A machine-learned model estimated all of the following values to approximate the stated functional; they are not calculations or measurements. Some random noise has been added.

Our ML-predicted r2SCAN estimate of the work of separation (relaxed, with the impurity staying on whichever surface gives the lower energy) for Ni (001) bonded to rutile-type RuO2 (100) with Mn at an areal density of 9.0 nm^-2 in between (remark: not checked against measurements) is 2.49 J m-2.
The relaxed work of separation (cost per unit area of detaching the film, with the impurity on the more favourable face) obtained with ML-predicted r2SCAN for Au (111) deposited over N at 0.69 monolayer coverage on α-MoB-type MoB (112) (remark: not checked against measurements) is 0.56 J m-2.
For Mn on Ge's site next to interstitial Li in zinc-blende SiGe (F-43m, an ordered alloy), the E$_{bind}$ (isolated defects minus complex) for neutral defects at the ML-predicted HSE06 level of theory is about 1.5 eV.
For a single C atom replacing Si at the LaPd3/Si (100) interface (remark: an idealized interface), the solute segregation energy (energy with the dopant at its preferred interface site less that with it in the semiconductor) expected from ML-predicted r2SCAN is -0.6 eV.
In ML-predicted r2SCAN+rVV10, the relaxed film-substrate work of separation associated with a film of Ag (111) on rhombohedral perovskite-type LaAlO3 (10-14) with Cl at an areal density of 3.7 nm^-2 at the interface (remark: this method failed a lab check: a work of adhesion's change between two substrates) is 0.7 J m-2.
Here the segregation energy (final minus initial energy as the dopant leaves the semiconductor interior for the best interface site) for Al on the Si sublattice located at the Si (111)/ScPd3 boundary (remark: an idealized interface) is given by ML-predicted r2SCAN as -1.44 eV.
For reference, the ML-predicted r2SCAN relaxed interfacial work of separation for the RuAl (110)-on-ZrO2 (111) (baddeleyite type) interface carrying Mg impurities at 1.0e15 cm⁻² (remark: not checked against measurements) is 1.3 J m-2.
In this work, the Eb (energy released on pairing) for neutral defects for substitutional ruthenium on the germanium site adjacent to substitutional calcium on the germanium site in zincblende SiGe (ordered alloy phase) at the ML-predicted HSE06 level is 0.85 eV.
